Machine-learning estimates for known or invented materials.

ML-r2SCAN run on Ga3B5O12 in I-43m finished: hole effective mass m_p* = 8.5 m_e
ML-r2SCAN+rVV10 run on CuC4NH3I in P-1 finished: hole effective mass m_p* = 2.87 m_e
ML-r2SCAN run on TlNb6O15F in Amm2 finished: hole effective mass m_p* = 3.3 m_e
ML-r2SCAN run on Pr2MoO6 in C2/c finished: hole effective mass m_p* = 2.58 m_e
ML-r2SCAN+U+rVV10 run on MgMn4Cr2O12 in C2 finished: hole effective mass m_p* = 5.3 m_e
ML-r2SCAN+rVV10 run on K3Rb6Sb2AsS12 in I-42m finished: hole effective mass m_p* = 6.3 m_e
ML-r2SCAN run on SrLa2S2I4 in I4/mmm finished: hole effective mass m_p* = 1.03 m_e
ML-r2SCAN run on HgPa2O6 in P-4m2 finished: hole effective mass m_p* = 1.61 m_e
ML-r2SCAN+U run on Li4CrW3O12 in P1 finished: hole effective mass m_p* = 4.0 m_e
ML-r2SCAN+rVV10 run on Ag2InAlTe4 in I-4 finished: hole effective mass m_p* = 0.53 m_e
ML-r2SCAN+U run on VSiF6 in R-3 finished: hole effective mass m_p* = 31.3 m_e
ML-r2SCAN run on cesium tetrafluorobromate (CsBrF4) in I4/mcm finished: hole effective mass m_p* = 27.2 m_e
ML-r2SCAN run on Y2Si4N7 in P2/c finished: hole effective mass m_p* = 4.2 m_e
ML-r2SCAN+rVV10 run on C12H15In5O3 in P-1 finished: hole effective mass m_p* = 4.0 m_e
ML-r2SCAN run on Pu4HfO10 in I4/mmm finished: hole effective mass m_p* = 5.4 m_e
ML-r2SCAN+U run on La2CoRhO6 in P2_1/c finished: hole effective mass m_p* = 2.67 m_e
ML-r2SCAN+rVV10 run on Cs2MnSe2 in Pccm finished: hole effective mass m_p* = 7.1 m_e
ML-r2SCAN+rVV10 run on Fr2NaBiBr6 in P2_1/c finished: hole effective mass m_p* = 3.2 m_e
ML-r2SCAN+rVV10 run on C2H5Cl3O in Pca21 finished: hole effective mass m_p* = 13.4 m_e
ML-r2SCAN+rVV10 run on BaMg2I6 in P-31m finished: hole effective mass m_p* = 1.69 m_e
ML-r2SCAN+rVV10 run on CaAgCl3 in C2/m finished: hole effective mass m_p* = 4.5 m_e
ML-r2SCAN+rVV10 run on RbBaAs in P4/nmm finished: hole effective mass m_p* = 1.06 m_e
ML-r2SCAN run on LiAgPuO4 in Imma finished: hole effective mass m_p* = 3.6 m_e
ML-r2SCAN run on CsSc(CO3)2 in C2/c finished: hole effective mass m_p* = 4.6 m_e